1. In4Sb2O9 [Pbam]: ML-DFT (r2SCAN) shear modulus 40 GPa